Machine-learning estimates for possibly hypothetical materials (not simulated directly).

| compound | space group | system | functional | result |
|---|---|---|---|---|
| rhombohedral Ag₂₄S₈BrF₇ | #146 | at a temperature of 300 K | ML-r2SCAN+rVV10 | isotopically pure κph 0.30 W/(m K) |
| NaCa2Ga2(PO4)2(OH)F4·2H2O | P21/m | at 300 K | ML-r²SCAN | isotopically pure κph 2.3 W/(m K) |
| FrYO2 | P63/mmc | - | ML-r²SCAN | isotope-pure κph at T = 300 K, averaged over directions (BTE, r2SCAN) 6 W/(m K) |
| monoclinic Sr₂SmMgN₃ | #12 | at a temperature of 300 K | ML-r²SCAN | isotopically pure κph 3 W/(m K) |